* Cu3PO4 (copper(I) phosphate) (#164): ML-r²SCAN effective mass of electrons 0.70 m0
* C8H2O4Cl4 (#14): ML-r²SCAN+rVV10 effective mass of electrons 4.3 m0